Predictions of a model fitted to DFT for possibly hypothetical materials (not simulated directly)

1. Ca$_{2}$MnP$_{2}$ (space group Ibam), at 300 kelvin: ML-r2SCAN lattice thermal conductivity 4.3 W m⁻¹ K⁻¹
2. ScAsS$_{4}$ (space group P$\bar{1}$), at 300 kelvin: ML-r2SCAN+rVV10 lattice thermal conductivity 3.27 W m⁻¹ K⁻¹
3. K4ScSbO6 (space group C2), at 300 K: ML-r2SCAN lattice thermal conductivity 3.61 W m⁻¹ K⁻¹
4. Cd$_{3}$AsCl$_{2}$Br (space group Pm), at 300 kelvin: ML-r2SCAN+rVV10 lattice thermal conductivity 0.51 W m⁻¹ K⁻¹
5. Rb3Cu2O4 (space group Cmcm), at 300 K: ML-r2SCAN lattice thermal conductivity 1.86 W m⁻¹ K⁻¹
6. YAsSe (space group Pnma), at 300 K: ML-r2SCAN+rVV10 lattice thermal conductivity 6.7 W m⁻¹ K⁻¹
7. Ge$_{2}$S$_{3}$ (space group P$\bar{3}$1m), at 300 kelvin: ML-r2SCAN+rVV10 lattice thermal conductivity 4.8 W m⁻¹ K⁻¹
8. LaIn$_{3}$Te$_{2}$S$_{3}$ (space group Pnma), at 300 kelvin: ML-r2SCAN lattice thermal conductivity 1.11 W m⁻¹ K⁻¹